Values estimated by a neural network for known or invented materials.

At the ML-HSE06 level, Y3BiRu4O14 (Ama2) shows an estimated minimum direct band gap of 1.5 eV.
According to ML-HSE06, C17Ga18N2O (P21) has an estimated minimum direct band gap of 1.4 eV.
According to ML-HSE06, rhombohedral ClSrTeTl (R3m) has an estimated minimum direct band gap of 3.0 eV.
At the ML-r2SCAN level, YPaO4 (I41/amd) shows an estimated minimum direct band gap of 3.4 eV.